Estimated by a model fitted to DFT

{"formula": "β-Si3N4", "case": "substitutional Zr on the Si sublattice beside a P_N substitution", "xc": "surrogate HSE06", "fixed-charge binding energy for P_N(+2) + Zr_Si(0) → P_N–Zr_Si(+2) [eV]": 0.92}